These calculated values have been blurred a little, so none is exact.

Property: binding energy E$_{b}$ (positive if bound) for neutral defects; system: a Si$_{\mathrm{In}}$-Se$_{\mathrm{P}}$ pair in InP (indium phosphide); approximate hybrid DFT (HSE06) value: -0.47 eV.
For the binding energy E$_{b}$ (positive if bound) for neutral defects of a S$_{\mathrm{Ge}}$-Al$_{\mathrm{Ge}}$ pair in Ge (germanium), approximate hybrid DFT (HSE06) yields about 1.57 eV.
When a Sn$_{\mathrm{C}}$-S$_{\mathrm{C}}$ pair in diamond (carbon) (remark: S_C–Sn_C(0) has rearranged away from the named sites; the host may rearrange around S_C–Sn_C(0); S_C–Sn_C(0) may not be converged) is treated with approximate hybrid DFT (HSE06), the binding energy E$_{b}$ (positive if bound) for neutral defects is about 0.65 eV.
For a system consisting of a Cl$_{\mathrm{Te}}$-As$_{\mathrm{Te}}$ pair in CdTe (cadmium telluride), the approximate hybrid DFT (HSE06) binding energy E$_{b}$ (positive if bound) for neutral defects is 2.0 eV.
Going by approximate hybrid DFT (HSE06), the binding energy E$_{b}$ (positive if bound) for neutral defects for a Li$_{\mathrm{Ga}}$-Ca$_{\mathrm{Ga}}$ pair in GaN (gallium nitride) (remark: the host may rearrange around Ca_Ga–Li_Ga(0)) should be about 1.64 eV.
For a N$_{\mathrm{O}}$-F$_{\mathrm{O}}$ pair in monoclinic gallium oxide, approximate hybrid DFT (HSE06) gives the binding energy E$_{b}$ (positive if bound) for neutral defects as about 1.90 eV.
If approximate hybrid DFT (HSE06) is used for a N$_{\mathrm{C}}$-B$_{\mathrm{C}}$ pair in 4H-silicon carbide, the resulting binding energy E$_{b}$ (positive if bound) for neutral defects is 2.73 eV.
Using approximate hybrid DFT (HSE06), we find that the binding energy E$_{b}$ (positive if bound) for neutral defects for Mg on Hf's site next to Nb on Hf's site in monoclinic HfO2 (P21/c) is about 2.7 eV.
We report the approximate hybrid DFT (HSE06) binding energy E$_{b}$ (positive if bound) for neutral defects for a Si$_{\mathrm{N}}$-Si$_{\mathrm{N}}$ pair in beta-silicon nitride as about 5.1 eV.
With the approximate hybrid DFT (HSE06) functional, the binding energy E$_{b}$ (positive if bound) for neutral defects for a Si$_{\mathrm{Ge}}$-Ga$_{\mathrm{Ge}}$ pair in argutite (germanium dioxide) works out to 0.10 eV.
Note that the approximate hybrid DFT (HSE06) binding energy E$_{b}$ (positive if bound) for neutral defects for Si on In's site next to a vacancy of In in bixbyite In2O3 (Ia-3) is 1.9 eV.
Within the approximate hybrid DFT (HSE06) approximation, the binding energy E$_{b}$ (positive if bound) for neutral defects for an As$_{\mathrm{Si}}$-Al$_{\mathrm{Si}}$ pair in 4H-silicon carbide (P6$_{3}$mc) takes the value 3.44 eV.
With approximate hybrid DFT (HSE06), the binding energy E$_{b}$ (positive if bound) for neutral defects for Si on Hf's site next to interstitial O in HfO2 (Pca21) is 0.99 eV.
The approximate hybrid DFT (HSE06) data give the binding energy E$_{b}$ (positive if bound) for neutral defects for an O$_{\mathrm{N}}$-Fe$_{\mathrm{Ga}}$ pair in GaN (gallium nitride) as 1.3 eV.
Question: For a Cu$_{\mathrm{i}}$-S$_{\mathrm{O}}$ pair in α-quartz silica, what is the binding energy E$_{b}$ (positive if bound) for neutral defects in approximate hybrid DFT (HSE06)? Answer: 0.46 eV.
Going by approximate hybrid DFT (HSE06), the binding energy E$_{b}$ (positive if bound) for neutral defects for a Si$_{\mathrm{Ga}}$-Mg$_{\mathrm{Ga}}$ pair in GaN (gallium nitride) should be 3.64 eV.
The approximate hybrid DFT (HSE06) data give the binding energy E$_{b}$ (positive if bound) for neutral defects for an Y$_{\mathrm{Zr}}$-Ga$_{\mathrm{Zr}}$ pair in m-zirconia (remark: the host may rearrange around Ga_Zr–Y_Zr(0)) as 1.86 eV.
Question: For Se on Si's site next to interstitial Si in diamond cubic Si (Fd-3m) (remark: Se_Si–Si_i(0) has rearranged away from the named sites), what is the binding energy E$_{b}$ (positive if bound) for neutral defects in approximate hybrid DFT (HSE06)? Answer: about 3.32 eV.
